Machine-learning estimates, not calculations

estimated r²SCAN+rVV10 predicts that R-3m PdCoO2(01-12) deposited on P-3m1 HfS2(0001) (remark: this method failed a lab check: work of separation) has a work of separation (WoS) of 0.61 J/m².